Approximate values from a learned model for known or invented materials (not simulated directly)

cubic TiN (100) contact on orthorhombic PbO (100) by ML-r²SCAN+rVV10 with HSE06 band edges (remark: this method failed a lab check) => n-type Schottky barrier height 0.06 eV
body-centered tetragonal In (001) contact on hexagonal YCuO2 (11-20) by ML-r²SCAN+rVV10 with HSE06 band edges (remark: this method failed a lab check) => n-type Schottky barrier height 1.73 eV
P42/mnm TaO2(100) on I-42d CuAlTe2(110) by ML-r²SCAN+rVV10 with HSE06 band edges (remark: this method failed a lab check) => n-type Schottky barrier height 1.39 eV
tetragonal Zr5Te4 (110) contact on hexagonal SrCuAs (11-20) by ML-r²SCAN+rVV10 with HSE06 band edges (remark: this method failed a lab check) => n-type Schottky barrier height 0.47 eV
tetragonal YSi2 (103) contact on hexagonal BeO (0001)A by ML-r²SCAN+rVV10 with HSE06 band edges (remark: this method failed a lab check) => n-type Schottky barrier height 4.54 eV
Cmcm Pd3Te2(010) on Cmmm CdUO4(010) by ML-r²SCAN+rVV10 with HSE06 band edges (remark: this method failed a lab check) => n-type Schottky barrier height 0.93 eV
Im-3m Ta(110) on P21/c Bi2O3(10-1) by ML-r²SCAN+rVV10 with HSE06 band edges (remark: this method failed a lab check) => n-type Schottky barrier height 0.94 eV
Fm-3m Pt(110) on R-3m KLaTe2(10-14) by ML-r²SCAN+rVV10 with HSE06 band edges (remark: this method failed a lab check) => n-type Schottky barrier height 0.90 eV
L12 NbIr3 (111) contact on tetragonal SnO2 (100) by ML-r²SCAN+rVV10 with HSE06 band edges (remark: this method failed a lab check) => n-type Schottky barrier height 0.01 eV
P-6m2 MoP(10-10) on Pmc21 AlGaN2(100) [wurtzite (11-20)] by ML-r²SCAN+rVV10 with HSE06 band edges (remark: this method failed a lab check) => n-type Schottky barrier height 1.40 eV
cubic MgAg (100) contact on rhombohedral BiAlO3 (11-20) by ML-r²SCAN+rVV10 with HSE06 band edges (remark: this method failed a lab check) => n-type Schottky barrier height 0.42 eV
CsCl-type ThTe (111) contact on rhombohedral InF3 (01-12), fit 2 by ML-r²SCAN+rVV10 with HSE06 band edges (remark: this method failed a lab check) => n-type Schottky barrier height -0.08 eV
Pm-3m NdCd(111) on Pbca ZrO2(011), fit 4 by ML-r²SCAN+rVV10 with HSE06 band edges (remark: this method failed a lab check; 4f levels left out) => n-type Schottky barrier height 0.68 eV
D0a TaNi3 (100) contact on tetragonal Ga2AsP (100) [zincblende (110)] by ML-r²SCAN+rVV10 with HSE06 band edges (remark: this method failed a lab check) => n-type Schottky barrier height 0.89 eV
fcc Au (111) contact on cubic CdSe (100) by ML-r²SCAN+rVV10 with HSE06 band edges (remark: this method failed a lab check) => n-type Schottky barrier height 0.40 eV
marcasite-type NiSb2 (101) contact on rhombohedral TlSbTe2 (10-14) by ML-r²SCAN+rVV10 with HSE06 band edges (remark: this method failed a lab check) => n-type Schottky barrier height 0.05 eV
bcc W (100) contact on cubic MgSe (100) by ML-r²SCAN+rVV10 with HSE06 band edges (remark: this method failed a lab check) => n-type Schottky barrier height 0.02 eV
Im-3m Na(100) on Pm-3m KZnF3(110) by ML-r²SCAN+rVV10 with HSE06 band edges (remark: this method failed a lab check) => n-type Schottky barrier height 0.70 eV
R-3m Y2C(0001) on Cmcm Ta3N5(110) by ML-r²SCAN+rVV10 with HSE06 band edges (remark: this method failed a lab check) => n-type Schottky barrier height 0.09 eV
I41/amd Mo2N(001) on P-3m1 ZrS2(0001) by ML-r²SCAN+rVV10 with HSE06 band edges (remark: this method failed a lab check) => n-type Schottky barrier height 0.24 eV
cubic CoSi (110) contact on orthorhombic YAlO3 (001) by ML-r²SCAN+rVV10 with HSE06 band edges (remark: this method failed a lab check) => n-type Schottky barrier height 3.19 eV
P-3m1 Sc2C(01-11) on Pmc21 AlGaN2(010) [wurtzite (10-10)], fit 3 by ML-r²SCAN+rVV10 with HSE06 band edges (remark: this method failed a lab check) => n-type Schottky barrier height 1.65 eV
hexagonal LaCu2 (10-10) contact on cubic ZrO2 (110) by ML-r²SCAN+rVV10 with HSE06 band edges (remark: this method failed a lab check) => n-type Schottky barrier height 0.83 eV
cubic Pd3Sn (110) contact on rhombohedral InSe (0001), fit 2 by ML-r²SCAN+rVV10 with HSE06 band edges (remark: this method failed a lab check) => n-type Schottky barrier height 0.02 eV